Calculated results with some random noise added

According to approximate HSE06, the complex formed by silicon replacing hafnium and a native oxygen interstitial in m-HfO₂ has a complex binding energy for (Si(Hf)-Oᵢ)× formed from Si(Hf)× + Oᵢ× (positive if bound) of 0.89 eV.